# Approximate values from a learned model for possibly hypothetical materials

[ML-DFT-r2SCAN] cubic ZnMoAu2 (No. 225), (100) slab: work function Φ = 4.7 eV
[ML-DFT-r2SCAN] NbTi2PtCu2Al3 (Amm2): ωp = 1.9 eV
[ML-DFT-r2SCAN] monoclinic ScNb8C4 (No. 12): room-temperature resistivity = 72 μΩ·cm
[ML-r2SCAN+rVV10] hexagonal ordered AlAs0.25P0.75 (No. 186): B0 = 88 GPa
[ML-DFT-HSE06] TiGe2O6 (C2): high-frequency dielectric constant = 2.8
[ML-DFT-r2SCAN] amorphous SiO2/HfO2 stack with a layer of germanium oxide at a cation areal density of 3.6×10¹⁴ cm⁻² (remark: a learned potential made the glass; this method failed a lab check; the HfO2 is largely crystalline): change in threshold voltage = -0.06 V
[ML-DFT-r2SCAN] K2MgCu2Pb3S7 (P21): optical dielectric constant calculated with r2SCAN = 7.6
[ML-DFT-r2SCAN] melilite-type Be2La2GeO7, (101) slab: surface energy = 1.2 J/m2